Estimates, from a fitted model

Table. ML-estimated energy gap [electron volts].
Ba3Na12Os2B6O22: 1.95
ScTlSe1.9Te0.1: 0.92
Sr2.96Mn0.04Bi1.06N0.97O0.05: 0.83
CsCd4Ga5Se12: 2.28
Sr8La10N12O41: 3.24
SnTeRu: 0.32
YAuRh2S6: 1.01
Co0.08Ir0.92P3O9: 3.32